These notes report only estimates from a machine-learned model of what the named methods would give, not calculations or measurements. Some random noise has been added.

Next is an overlayer of Cr(110) on TiN(110) (rock salt structure) with Mn at 5.3 atoms per nm² at the buried interface (remark: this method has passed no lab check, and failed one on pairs that react), where ML-estimated r2SCAN+rVV10 puts the relaxed interfacial work of separation at 4.5 J/m².
Within ML-estimated r2SCAN, the relaxed work of separation for an interface holding an amount of Ti equivalent to 1/4 ML between Cu(111) and TiO2(110) (rutile structure) (remark: not checked against measurements) comes to about 1.2 J/m².
Evaluating the bulk-to-interface transfer energy (dopant energy at the best interface site minus that in the semiconductor) for an extra Fe atom between lattice sites at the interface between ScSi (CrB type) and Ge(110) (remark: an idealized interface) with ML-estimated r2SCAN gives -2.3 eV.
Going by ML-estimated HSE06, the neutral-interstitial binding energy for one Cl atom in an interstitial position added to a vacant site bordered by three S in substitutional positions in Si (Fd-3m) should be 4.26 eV.
Note that the ML-estimated HSE06 interstitial trapping energy (energy before capture minus energy after, neutral charge states throughout) for one Au atom in an interstitial position bound to a single GaV defect in germanium is about 4.52 eV.
Using ML-estimated r2SCAN+rVV10, we find that the work of separation for the Cr(110)-on-baddeleyite-type ZrO2(111) interface carrying Cl impurities at 6.1e14 cm⁻² (remark: this method failed a lab check: a work of adhesion's change between two substrates) is 0.4 J/m².
For the relaxed separation energy per unit area for an overlayer of Ti(0001) on AlF3(10-10) (rhombohedral trifluoride structure) with Cr at an areal density of 5.0 nm^-2 at the buried interface (remark: not checked against measurements), the ML-estimated r2SCAN value is 1.0 J/m2.
The table lists the ML-estimated r2SCAN segregation energy per dopant atom for one F atom in an interstitial position sitting between the CaAl2 (relaxed from COD 1010450) film and the Si(111) surface (remark: an idealized interface) as -3.1 eV.
Entry for B-ended aluminium diboride-type TaB2(0001) covered first with 1.7 atoms/nm² of C and then with Al(111) (remark: this method has passed no lab check, and failed one on pairs that react): ML-estimated r2SCAN+rVV10 relaxed interfacial work of separation = 2.4 J/m².
For one Ti atom in an interstitial position immediately neighbouring Cl substituting for O in SnO2 (P42/mnm) (remark: all defects neutral), the ML-estimated HSE06 pairwise binding energy is about -0.71 eV.
